1. amorphous tin indium lead oxide (Sn0.41In0.37Pb0.22O1.595): ML-r2SCAN+rVV10 (remark: a learned potential made the glass) modulus of elasticity in tension 84 GPa
2. Ta-In glass (26 at.% In, balance Ta): ML-r2SCAN+rVV10 (remark: a learned potential made the glass) modulus of elasticity in tension 118 GPa